Surrogate-model predictions

{"formula": "wurtzite GaN", "case": "Cu on Ga's site next to O on N's site", "xc": "ML-HSE06", "remark": "shallow levels aren't counted", "location of ε(0/-1) above the valence band edge [eV]": 1.2}
{"formula": "Cu2O", "sg": "Pn-3m", "case": "interstitial Br diffusion, cuprite, charge -1", "xc": "ML-r2SCAN", "long-range migration barrier [eV]": 0.24}
{"formula": "β-Si3N4", "case": "mobile interstitial Sn [+4]", "xc": "estimated HSE06", "activation energy for migration [eV]": 0.58}
{"formula": "β-Ga2O3", "case": "B_Ga-Cu_Ga pair", "xc": "estimated HSE06", "remark": "shallow levels aren't counted", "(0/-1) level measured from the valence band maximum [eV]": 1.78}
{"formula": "monoclinic ZrO2", "sg": "P21/c", "case": "Cr_i-O_i complex", "xc": "ML-predicted HSE06", "energy released by the reaction Cr_i(0) + O_i(-2) → Cr_i–O_i(-2) [eV]": 0.3}
{"formula": "quartz-type GeO2", "case": "diffusing Y interstitials [+3]", "xc": "surrogate r2SCAN", "migration barrier [eV]": 0.69}
{"formula": "bulk 2H-MoS2", "case": "complex of N replacing a S atom and Na substituting for Mo", "xc": "ML-estimated HSE06", "binding energy (positive if they attract) (Fermi level at the conduction band's bottom) [eV]": -0.62}
{"formula": "zinc-blende CdTe", "case": "nearest-neighbour pair of Cl on the Te sublattice and C substituting for Te", "xc": "ML-HSE06", "remark": "shallow levels aren't counted", "charge transition level (+1/-1) below the conduction band minimum [eV]": 1.22}
{"formula": "tetragonal SrTiO3", "case": "nearest-neighbour pair of Co at an interstitial site and Ga occupying one Ti site", "xc": "estimated HSE06", "remark": "shallow levels aren't counted", "(+3/+2) level measured from the valence band maximum [eV]": 0.38}
{"formula": "monoclinic HfO2", "sg": "P2_1/c", "case": "defect pair of the vanadium interstitial and scandium on the hafnium site", "xc": "ML-HSE06", "binding energy (positive if they attract) (Sc_Hf(-1) + vanadium_i(+1) → Sc_Hf–vanadium_i(0)) [eV]": 0.58}
{"formula": "ZrSiO4", "sg": "I41/amd", "case": "S_O-S_O complex", "xc": "ML-estimated HSE06", "complex binding energy with E_F at the valence band's top [eV]": -4.89}
{"formula": "diamond cubic Si", "sg": "Fd-3m", "case": "N interstitial beside Ba replacing a Si atom", "xc": "ML-estimated HSE06", "binding energy (positive if they attract) (Ba_Si(0) + N_i(+1) → Ba_Si–N_i(+1)) [eV]": 1.76}
{"formula": "GaSb-I", "case": "extra Fe atom between lattice sites as a nearest neighbour of Cu substituting for Ga", "xc": "surrogate HSE06", "pair binding energy (Cu_Ga(-1) + Fe_i(+1) → Cu_Ga–Fe_i(0)) [eV]": 0.64}
{"formula": "3C-SiC", "case": "Ga on C's site next to Ge on Si's site", "xc": "ML-HSE06", "remark": "shallow levels aren't counted", "+2/+1 level relative to the VBM [eV]": 0.18}
{"formula": "rutile SnO2", "case": "arsenic in place of one oxygen atom paired with antimony replacing a tin atom", "xc": "ML-HSE06", "remark": "shallow levels aren't counted", "transition level above valence band (+4/+2) [eV]": 0.98}
{"formula": "bixbyite In2O3", "case": "Sn in place of one In atom beside Ca on the In site", "xc": "ML-estimated HSE06", "binding energy of the 0 complex [eV]": 0.47}